InMg2AgS4 (I-42m), Al atom occupying a Mg lattice site (Al_Mg)
functional: ML-HSE06
remark: further charges may be stable
E(+1/0) - E_VBM: 2.78 eV

MoSi2(110)–1L WS2 interface
functional: ML-r²SCAN+rVV10
energy per unit area to separate the interface into unrelaxed slabs: 0.65 J/m^2

VFeYSi2 (C2)
functional: ML-r2SCAN
plasma frequency: 1.52 eV

Ba(110) on BaO(001) (rock salt structure)
functional: ML-r²SCAN+rVV10
remark: this method failed a lab check
separation work: 0.51 J/m^2

Cs2InBTe5 (P1), at 300 K
functional: ML-r²SCAN+rVV10
monoisotopic lattice thermal conductivity: 0.276 W/(m K)

amorphous SiO2/HfO2 with a mixed-oxide dipole layer (75% Dy, 25% Cs)
functional: ML-r2SCAN
remark: a learned potential made the glass; this method failed a lab check; the HfO2 is largely crystalline
V_t shift: -0.740 V

Ga3Au5Ca4 (Cm)
functional: ML-r2SCAN
predicted band-gap energy: 0.00 eV

PtGa2O5 (C2/m)
functional: ML-r²SCAN, quasi-harmonic to first order
direction-averaged linear expansion coefficient α_L(300 K) computed with the r2SCAN functional: 4.1 ppm/K

P2_1/m Zn3Mo2O9(001)/Pnma MgB4(001) stack
functional: ML-r²SCAN+rVV10
remark: this method failed a lab check
ideal work of separation (W_sep): 1.92 J/m^2

Zr3NaO2N2 (P6_3/mmc), (10-10) facet
functional: ML-r2SCAN
specific surface energy: 1.51 J/m^2

NiAgF3 (R-3c)
functional: ML-r²SCAN+U
electron effective mass: 0.48 m_e

K2Rb2SbTeAu2 (Pbcm)
functional: ML-HSE06
predicted band-gap energy: 1.53 eV